Surrogate-model predictions for known or invented materials (not first-principles results):

Calculations on Re(0001)/Sr-ended SrSnO3(010) with ML-r2SCAN+rVV10 (remark: this method failed a lab check) yield an interface separation energy of 1.0 J/m2. Calculations on Pd(111) on TaSi2(0001) (C40 structure) with ML-r2SCAN+rVV10 (remark: this method failed a lab check) yield an interface separation energy of 4.9 J/m2. With ML-r2SCAN+rVV10, we obtain for Cu(111)/ScPO4(100) (remark: this method failed a lab check) an interface separation energy of 0.6 J/m2. With ML-r2SCAN+rVV10, we obtain for Re(0001) on SiO2(0001) (quartz structure) (remark: this method failed a lab check) an interface separation energy of 0.3 J/m2.